SnInRh<sub>3</sub>S<sub>2</sub> [#166] by ML-r2SCAN → bulk over shear modulus 1.9
Ir3PdGa4 [R3] by ML-r2SCAN → bulk over shear modulus 3.3